Estimates, from a fitted model

ML-estimated energy of formation [eV/atom]:
Ba2Nb6Cd7Se24 = -0.9
I4/mcm V2Pd = -0.14
HfCu5B2O10 = -1.8
LaP13 = -0.30
Yb2W4O15 = -2.7
Na2ZrO3 (sodium metazirconate) = -2.9
orthorhombic SrC5.82Zr0.18 (Fddd, #70) = -0.07
AgHoH4 = -0.33
Eu3Cd8Te9Se2 = -0.9
AlBTi = -0.73
Nb2O = -1.4
tetragonal Zn0.02Mn2.98As1.95 (I4/mmm, #139) = -0.32
Sc6Pd7Al16 = -0.8
ScN2 = -1.2
CaZnC2O6 = -2.1
K2AlH5 = -0.30
monoclinic Li2O7Te2 (P2_1/c, #14) = -1.5
In3Sb3Pb2O13 = -1.7
GdTa3O9 = -3.3
Sb2VSe = -0.39
orthorhombic TeCl6 (Pnma, #62) = -0.57
RbPO2 = -2.2
La1.1Pt0.9 = -1.1
Mg2Ti = -0.01